Formula & Symmetry & Functional & Electron effective mass [m₀] \\
\hline
Ca₃CeSb₆TeO₂₃ & C2/c & ML-r²SCAN & 25.1 \\
C₁₂H₁₉Cl₂N₃OSi & P1̄ & ML-r²SCAN+rVV10 & 7.8 \\
Bi₂In₄Te₉ & P2₁/m & ML-r²SCAN, over all directions & 0.33 \\
Rb₈CaZr₁₂Br₂N₂Cl₃₆ & P4 & ML-r²SCAN+rVV10 & 14.1 \\
NiCaF4 & I41/amd & ML-r²SCAN & 12.4 \\
Ge11H14O4 & P21 & ML-r²SCAN+rVV10 & 1.40 \\
Fr₂CoSe₂ & Ibam & ML-r²SCAN+rVV10 & 6.6 \\
K₂Zn(TeO₃)₂ & R3̄m & ML-r²SCAN & 1.72 \\
Ca₆SbAs₃ & Cmc2₁ & ML-r²SCAN+rVV10 & 0.54 \\
Fr₃NpCl₆ & C2/m & ML-r²SCAN+rVV10 & 7.8 \\
Rb4SeS & P4/mmm & ML-r²SCAN+rVV10 & 0.37 \\
Pt₇H₈BBrO₃ & R3 & ML-r²SCAN+rVV10 & 0.93 \\
ScGa₇Nb₈O₃₂ & Cm & ML-r²SCAN & 4.0 \\
C₂₆H₃₂B₂N₂Sb₂ & P1̄ & ML-r²SCAN+rVV10 & 3.6 \\
Na₃UI₂Cl₆ & C2/m & ML-r²SCAN+U+rVV10 & 15.6 \\
Hf2O(VO4)2 & P321 & ML-r²SCAN & 3.2 \\